Machine-learning estimates, not calculations

1. Fe(110) deposited on fluorite-type CoSi2(110): ML-estimated r²SCAN+rVV10 (remark: this method has passed no lab check, and failed one on pairs that react) work of separation 4.02 J/m²
2. BaI2(101) with a Te2O5(001) overlayer: ML-estimated r²SCAN+rVV10 work of separation 0.59 J/m²
3. Cu3Au(111) deposited on FeB-type HfSi(111): ML-estimated r²SCAN+rVV10 (remark: this method has passed no lab check, and failed one on pairs that react) work of separation 2.82 J/m²
4. Fe(110) on CeO2(110) (fluorite structure): ML-estimated r²SCAN+rVV10 (remark: this method failed a lab check: a work of adhesion's change between two substrates) work of separation 1.88 J/m²
5. GaSe(0001) (P63/mmc) with an AuSn4(001) overlayer: ML-estimated r²SCAN+rVV10 (remark: this method failed a lab check: work of separation) work of separation 0.3 J/m²
6. AgGaS2(101) with a Ga2Te5(121) overlayer: ML-estimated r²SCAN+rVV10 work of separation 0.65 J/m²
7. P21/m TaSe3(001) on P63/mmc VP(10-10): ML-estimated r²SCAN+rVV10 work of separation 0.59 J/m²
8. Pd2Si(10-10) with a FeNi(001) overlayer: ML-estimated r²SCAN+rVV10 work of separation 3.8 J/m²
9. La2BiO2(103) with a Zr5Al3C(10-11) overlayer: ML-estimated r²SCAN+rVV10 work of separation 1.87 J/m²
10. SnTe(100) with a CdTe(110) overlayer: ML-estimated r²SCAN+rVV10 work of separation 0.44 J/m²
11. Mg3NF3(100) with an In(110) overlayer: ML-estimated r²SCAN+rVV10 (remark: this method failed a lab check: work of separation) work of separation 0.46 J/m²
12. P4/mcc NbTe4(110) on Fm-3m RbCl(100): ML-estimated r²SCAN+rVV10 (remark: this method failed a lab check: work of separation) work of separation 0.13 J/m²
13. Al(001) deposited on wolframite-type ZnWO4(010): ML-estimated r²SCAN+rVV10 (remark: this method failed a lab check: a work of adhesion's change between two substrates) work of separation 1.08 J/m²
14. Pt3Ge(101) with a Co2FeAl(110) overlayer: ML-estimated r²SCAN+rVV10 work of separation 3.68 J/m²
15. P6/mmm LaCu2(0001) on F-43m InP(111)B: ML-estimated r²SCAN+rVV10 (remark: this method failed a lab check: work of separation) work of separation 2.73 J/m²
16. HgCdTe2(100) [zincblende (110)] with a NbGe2(10-11) overlayer: ML-estimated r²SCAN+rVV10 (remark: this method failed a lab check: work of separation) work of separation 0.97 J/m²